Estimated by a model fitted to DFT

At the surrogate HSE06 level, interstitial Na and F occupying one S site on neighbouring sites in bulk 2H-MoS2 shows a fixed-charge binding energy (q = +1) of 0.1 eV.
According to ML-estimated DFT (r2SCAN), vanadium migration by the interstitial mechanism in TiO2 (I41/amd) (anatase, charge +3) has a migration barrier of 1.18 eV.